Machine-learning estimates, not calculations

tetragonal Co<sub>2</sub>B(101)/cubic YPo(100) junction
functional: surrogate r2SCAN+rVV10
separation work: 2.35 J/m2

TiAl3-type NbGa<sub>3</sub>(101)/orthorhombic Hf<sub>3</sub>AlN(001) junction
functional: surrogate r2SCAN+rVV10
separation work: 3.16 J/m2

rhombohedral perovskite LaCuO<sub>3</sub>(11-20)/C49 ZrSi<sub>2</sub>(001) junction
functional: surrogate r2SCAN+rVV10
separation work: 3.7 J/m2

orthorhombic NiSi(001)/CrSi2-type TaGe<sub>2</sub>(10-10) junction
functional: surrogate r2SCAN+rVV10
separation work: 3.37 J/m2